{"formula": "BiK2Li", "sg": "Cmcm", "xc": "ML-r2SCAN+SOC", "CB spin-splitting coefficient α [eV Å]": 0.0000}
{"formula": "K12Tl8Zn2Ni3F30", "sg": "R-3c", "xc": "ML-r2SCAN+SOC", "CB spin-splitting coefficient α [eV Å]": 0.0000}
{"formula": "C6F12N2O5S", "sg": "P-1", "xc": "ML-r2SCAN+SOC", "CB spin-splitting coefficient α [eV Å]": 0.0000}
{"formula": "C28H28Cl2Ge2", "sg": "P-1", "xc": "ML-r2SCAN+SOC", "CB spin-splitting coefficient α [eV Å]": 0.0000}
{"formula": "MgO4W", "sg": "P2_1/c", "xc": "ML-r2SCAN+SOC", "CB spin-splitting coefficient α [eV Å]": 0.0000}
{"formula": "Ba8O3P6Ra4", "sg": "P222_1", "xc": "ML-r2SCAN+SOC", "CB spin-splitting coefficient α [eV Å]": 0.0903}
{"formula": "GaRhSe3", "sg": "C2/m", "xc": "ML-r2SCAN+SOC", "CB spin-splitting coefficient α [eV Å]": 0.0000}
{"formula": "AgSe2SrTeY", "sg": "Cmcm", "xc": "ML-r2SCAN+SOC", "CB spin-splitting coefficient α [eV Å]": 0.0000}
{"formula": "Ag2Cl6Cs2Ge", "sg": "C2/m", "xc": "ML-r2SCAN+SOC", "CB spin-splitting coefficient α [eV Å]": 0.0000}
{"formula": "BaCs2Se4Zn2", "sg": "C2/m", "xc": "ML-r2SCAN+SOC", "CB spin-splitting coefficient α [eV Å]": 0.0000}
{"formula": "SrZnGa2S5", "sg": "Pca21", "xc": "ML-r2SCAN+SOC", "CB spin-splitting coefficient α [eV Å]": 0.0640}
{"formula": "Cs4AuCl2Br", "sg": "C222", "xc": "ML-r2SCAN+SOC", "CB spin-splitting coefficient α [eV Å]": 0.1096}
{"formula": "K2AgBr4", "sg": "P4/mmm", "xc": "ML-r2SCAN+SOC", "CB spin-splitting coefficient α [eV Å]": 0.0000}
{"formula": "Cd3Mn2Se4Te2Zn", "sg": "Cc", "xc": "ML-r2SCAN+SOC", "CB spin-splitting coefficient α [eV Å]": 0.1019}
{"formula": "CsMg2Na3Sn2", "sg": "Pm", "xc": "ML-r2SCAN+SOC", "CB spin-splitting coefficient α [eV Å]": 0.2707}
{"formula": "O7PtRb3S4Y3", "sg": "R-3m", "xc": "ML-r2SCAN+SOC", "CB spin-splitting coefficient α [eV Å]": 0.0000}
{"formula": "HgSe3Sr2", "sg": "Cc", "xc": "ML-r2SCAN+SOC", "CB spin-splitting coefficient α [eV Å]": 0.0940}
{"formula": "alpha-BrNZr", "xc": "ML-r2SCAN+SOC", "CB spin-splitting coefficient α [eV Å]": 0.0000}
{"formula": "Cd2HgTe3", "sg": "P3m1", "xc": "ML-r2SCAN+SOC", "CB spin-splitting coefficient α [eV Å]": 0.3303}
{"formula": "O2Th", "sg": "P4/nbm", "xc": "ML-r2SCAN+SOC", "CB spin-splitting coefficient α [eV Å]": 0.0000}
{"formula": "BaCaCdPSb", "sg": "Cmc2_1", "xc": "ML-r2SCAN+SOC", "CB spin-splitting coefficient α [eV Å]": 0.2157}
{"formula": "Sc2SeTe2", "sg": "C2/c", "xc": "ML-r2SCAN+SOC", "CB spin-splitting coefficient α [eV Å]": 0.0000}
{"formula": "C18H6Br2Bi2O2", "sg": "P2_1/c", "xc": "ML-r2SCAN+SOC", "CB spin-splitting coefficient α [eV Å]": 0.0000}
{"formula": "C12H20Ge2Te2", "sg": "I-4m2", "xc": "ML-r2SCAN+SOC", "CB spin-splitting coefficient α [eV Å]": 0.1144}
{"formula": "AsLi2ScSe4", "sg": "P2/m", "xc": "ML-r2SCAN+SOC", "CB spin-splitting coefficient α [eV Å]": 0.0000}
{"formula": "Mg5Sb4Sr", "sg": "P-3m1", "xc": "ML-r2SCAN+SOC", "CB spin-splitting coefficient α [eV Å]": 0.0000}
{"formula": "Ba4RhAsBr2", "sg": "P2/m", "xc": "ML-r2SCAN+SOC", "CB spin-splitting coefficient α [eV Å]": 0.0000}
{"formula": "RaSr3Br8", "sg": "I4/mmm", "xc": "ML-r2SCAN+SOC", "CB spin-splitting coefficient α [eV Å]": 0.0000}
{"formula": "PdS3Te", "sg": "P-1", "xc": "ML-r2SCAN+SOC", "CB spin-splitting coefficient α [eV Å]": 0.0000}
{"formula": "Ca2Gd3O13Si3", "sg": "P6_3/m", "xc": "ML-r2SCAN+SOC", "CB spin-splitting coefficient α [eV Å]": 0.0000}
{"formula": "GaNaO6Si2", "sg": "Cc", "xc": "ML-r2SCAN+SOC", "CB spin-splitting coefficient α [eV Å]": 0.0470}
{"formula": "SSeSn", "sg": "C2/m", "xc": "ML-r2SCAN+SOC", "CB spin-splitting coefficient α [eV Å]": 0.0000}